In0.125Al0.5625Ga0.3125N/InN interface (substrate: GaN(0001))
functional: ML-HSE06 + SOC
remark: this method failed a lab check
conduction band discontinuity ΔEc (positive if higher in the second layer): -1.54 eV

RuPS in P21/c, interstitial H
functional: ML-DFT-HSE06
remark: further charges may be stable
trap level Et − Ev (0/-1): 1.07 eV

Li2Mg2O3 in R-3m, #166, Cu-on-Mg substitution (CuMg)
functional: ML-r2SCAN with HSE06 band edges
remark: further charges may be stable
trap level Et − Ev (0/-1): 3.70 eV

Ibam Ba2ZnSb2(010)/Pm-3m KHgF3(100)
functional: ML-r2SCAN+rVV10 with HSE06 band edges
valence band discontinuity ΔEv (positive if higher in the film): 2.28 eV

As3La2Sr2 in R-3m, #166
functional: ML-r2SCAN+rVV10
shear modulus of elasticity: 14.1 GPa

As2La2LuO12Sb in C2/c, #15
functional: ML-HSEsol
static dielectric constant: 13.6

Ba3B2Se6 in C2/m
functional: ML-DFT-HSE06
estimated bandgap energy: 2.45 eV

Ta3Sc on amorphous HfSiO4
functional: ML-DFT-r2SCAN
remark: a learned potential made the glass
unrelaxed interfacial separation energy per unit area: 2.84 J m⁻²